Output of a DFT surrogate for known or invented materials (not calculations).

SmFeSn (P-62m); ML-r2SCAN meta-GGA; T_vis of a 10 nm film: 26.9 %
Pt3Si2Ge (Cmcm); ML-r2SCAN meta-GGA; T_vis of a 10 nm film: 29.4 %
Co2NiTe6 (C2/m); ML-r2SCAN+rVV10; T_vis of a 10 nm film: 24.1 %
Pd8Ge2N (C2/m); ML-r2SCAN meta-GGA; T_vis of a 10 nm film: 25.8 %
Ba3Au4Rh7 (C2/m); ML-r2SCAN meta-GGA; T_vis of a 10 nm film: 26.2 %
K2Pd2Ga (C2/c); ML-r2SCAN meta-GGA; T_vis of a 10 nm film: 41.7 %
MnZr11 (Cmmm); ML-r2SCAN meta-GGA; T_vis of a 10 nm film: 21.7 %
Sr2In2Bi4Te5Pt4 (Cmcm); ML-r2SCAN+rVV10; T_vis of a 10 nm film: 24.2 %